Properties predicted by machine learning:

Within ML-r2SCAN+U, Sr2Fe3F8 (P-1) (300 K) is found to have an isotopically pure lattice thermal conductivity of 2.22 W/(m K).
Within ML-DFT (r2SCAN), Ca2O(SO4) (C2/m) is found to have a hole mass of 3.09 m_e.